Surrogate-model predictions

[surrogate hybrid DFT (HSE06)] c-boron nitride, nearest-neighbor Y_B–Al_B pair (remark: shallow levels aren't counted): transition level above valence band (+1/0) = 0.72 eV
[ML-predicted hybrid DFT (HSE06)] alpha-Al2O3 (space group R-3c), Cu on Al's site next to interstitial F: binding energy (positive if they attract) (Fermi level at the valence band's top) = 0.04 eV
[ML-hybrid DFT (HSE06)] zircon (ZrSiO4), nearest-neighbor Sn_Zr–Na_Zr pair: binding energy (positive if they attract) (Na_Zr(-3) + Sn_Zr(0) → Na_Zr–Sn_Zr(-3)) = 0.08 eV
[ML-estimated hybrid DFT (HSE06)] c-diindium trioxide, nearest-neighbor S_O–Li_In pair: binding energy (positive if they attract) (Li_In(+1) + S_O(+4) → Li_In–S_O(+5)) = 5.58 eV
[surrogate hybrid DFT (HSE06)] Si2N2O (space group Cmc21), Ga on N's site next to Sc on Si's site (remark: shallow levels aren't counted): transition level above valence band (+1/0) = 2.1 eV
[estimated hybrid DFT (HSE06)] wurtzite ZnO (space group P63mc), Ag on Zn's site next to Si on O's site (remark: shallow levels aren't counted): transition level below conduction band (+5/+3) = 2.1 eV
[surrogate DFT (r2SCAN)] La2O3 (space group P-3m1), Ta migration by the vacancy mechanism, hexagonal, on La's site, paired with a vacancy of La, charge -2: migration barrier = 2.35 eV
[estimated hybrid DFT (HSE06)] monoclinic HfO2 (space group P21/c), Ni on Hf's site next to interstitial H: binding energy (positive if they attract) (Ni_Hf(0) + H_i(+1) → Ni_Hf–H_i(+1)) = 0.5 eV
[ML-estimated hybrid DFT (HSE06)] InP (indium monophosphide), diffusion of interstitial niobium, charge state +2: migration barrier = 1.57 eV
[surrogate hybrid DFT (HSE06)] Si (elemental silicon), nearest-neighbor In_Si–Be_Si pair: binding energy (positive if they attract) (Be_Si(-2) + In_Si(0) → Be_Si–In_Si(-2)) = 0.43 eV
[estimated hybrid DFT (HSE06)] zinc-blende boron monoarsenide, diffusion of the Sb_B-V_B complex, charge state +1: migration barrier = 4.54 eV
[surrogate DFT (r2SCAN)] AlAs (aluminium arsenide), diffusion of interstitial beryllium, charge state +2: migration barrier = 0.53 eV